Surrogate-model predictions

surrogate HSE06 predicts that an extra, interstitial H atom paired with a Li interstitial in corundum (Al2O3) has a binding energy (positive if they attract) (H_i(+1) + Li_i(+1) → H_i–Li_i(+2)) of -0.13 eV. ML-HSE06 gives a complex of a Sc_Ga substitution and an iron interstitial in InGaZnO4 (P2/m) (an ordered alloy) (remark: shallow levels aren't counted) a ε(+1/0) referenced to the valence band edge of 2.84 eV. ML-HSE06 predicts that a complex of one Mn atom in an interstitial position and N at a site normally held by Si at nearest-neighbour separation in silicon has a neutral complex dissociation energy of 2.29 eV. ML-predicted HSE06 predicts that Fe_int in charge state +4 in Ga2O3 (β-phase) has a migration barrier of 0.88 eV. estimated HSE06 predicts that a nearest-neighbor pair of S on the N site and substitutional B on the Si sublattice in β-Si3N4 has a charge-conserving binding energy for B_Si(-1) + S_N(-1) → B_Si–S_N(-2) of 0.28 eV. surrogate HSE06 gives B on Ge's site next to Y on Ge's site in rutile GeO2 (remark: shallow levels aren't counted) a ε(-1/-2) above the valence band maximum of 1.55 eV. estimated HSE06 predicts that a nearest-neighbor pair of a C interstitial and a F vacancy in fluorite CaF2 (remark: shallow levels aren't counted) has a thermodynamic +1/0 level above the valence band of 5.3 eV. surrogate HSE06 gives the nearest-neighbour configuration of interstitial Co and one Sc atom in place of a host C atom in 3C-SiC (F-43m) a reaction energy gain for Sc_C(0) + Co_i(+1) → Sc_C–Co_i(+1) of 1.2 eV. ML-predicted HSE06 gives Fe on the Si site beside As at an O site in α-quartz SiO2 (P3221) (remark: shallow levels aren't counted) a +2/+1 thermodynamic level below the CBM of 6.74 eV. surrogate HSE06 predicts that the nearest-neighbour pair of interstitial Fe and Mg occupying one C site in diamond has a binding energy of the complex formed via Mg_C(-1) + Fe_i(+1) → Mg_C–Fe_i(0) of 4.32 eV. estimated HSE06 predicts that S on O's site next to interstitial Ni in monoclinic HfO2 (P21/c) has a binding energy (positive if they attract) (S_O(+4) + Ni_i(+2) → S_O–Ni_i(+6)) of -1.19 eV. estimated HSE06 predicts that the Cu-on-In substitution as a nearest neighbour of a single Ge atom replacing In in bixbyite In2O3 has a binding energy at E_F = mid-gap of 0.54 eV. ML-predicted r2SCAN predicts that C_int, q = -2 in InP (zinc-blende) has a migration barrier of 1.38 eV. ML-predicted HSE06 gives Pt_int in the 0 charge state in zinc-blende GaP a kinetic barrier to long-range diffusion of 0.65 eV. ML-estimated HSE06 predicts that the Ca_Sn-S_O complex in cassiterite (SnO2) (remark: shallow levels aren't counted) has a (+5/+4) level measured from the valence band maximum of 0.36 eV. surrogate HSE06 gives a complex of substitutional Nb on the In sublattice and an extra, interstitial Na atom in In0.5Ga0.5As, with In and Ga in alternate (001) planes (the real alloy is mostly random) a binding energy associated with Nb_In(0) + Na_i(+1) → Nb_In–Na_i(+1) of 0.16 eV. ML-HSE06 gives the Y-on-Zr substitution with substitutional Ba on the Zr site as its nearest neighbour in monoclinic ZrO2 a binding energy (positive if they attract) (Fermi level at the host's own trapped hole's level) of 0.28 eV. estimated HSE06 gives C substituting for Ce paired with a Si_O substitution in fluorite CeO2 an energy released by the reaction C_Ce(0) + Si_O(+6) → C_Ce–Si_O(+6) of 3.17 eV. ML-HSE06 gives a P atom occupying a N site next to Si in place of one B atom in bulk hexagonal BN a binding energy (positive if they attract) (Fermi level at the valence band's top) of -0.33 eV. ML-HSE06 predicts that the nearest-neighbour pair of Y on the Ti sublattice and P substituting for O in rutile (TiO2) (remark: shallow levels aren't counted) has a thermodynamic 0/-2 level above the valence band of 2.2 eV. ML-r2SCAN predicts that interstitial Sc atoms [+3] in zinc-blende ZnTe has a rate-limiting migration barrier of 1.22 eV. ML-estimated HSE06 predicts that the Fe interstitial immediately neighbouring one Si atom in place of a host Ge atom in diamond-cubic Ge (Fd-3m) (remark: shallow levels aren't counted) has a location of ε(+1/0) above the valence band edge of 0.46 eV. ML-predicted HSE06 predicts that the Be_Zn-Cu_i pair in wurtzite ZnO (P63mc) has a binding energy of the neutral pair of 0.4 eV. surrogate HSE06 gives a complex of Cu at a site normally held by Zr and one B atom in place of a host Zr atom at nearest-neighbour separation in HfZrO4 (Pc) (an ordered alloy) (remark: shallow levels aren't counted) a transition level above valence band (-3/-4) of 3.21 eV. estimated r2SCAN predicts that Cl(i) with charge +1 in MgO (Fm-3m) (rock-salt) has a migration barrier of 1.97 eV. ML-predicted HSE06 predicts that Li on Si's site next to P on Si's site in zinc-blende SiGe (an ordered alloy) (remark: shallow levels aren't counted) has a distance of the 0/-1 level below the conduction band of 0.81 eV. ML-predicted HSE06 gives the S_Se-V_Se complex in 2H-WSe2 a E_B (neutral) of 0.02 eV. ML-r2SCAN gives W migration by the interstitial mechanism in GaAs (F-43m) (zinc-blende, charge +2) a long-range migration barrier of 1.26 eV. ML-estimated HSE06 predicts that As on Ga's site next to P on N's site in alpha-GaN has a binding energy (positive if they attract) (As_Ga(0) + P_N(0) → As_Ga–P_N(0)) of 0.76 eV. ML-HSE06 predicts that a complex of a La atom occupying an Al site and Sb at an Al site in wurtzite AlN (P63mc) (remark: shallow levels aren't counted) has a -1/-2 level relative to the VBM of 5.27 eV. ML-HSE06 predicts that Al occupying one Sc site directly beside a vacancy left by a missing O atom in C-type Sc2O3 (remark: shallow levels aren't counted) has a -1/-2 charge-state transition energy above the VBM of 5.53 eV.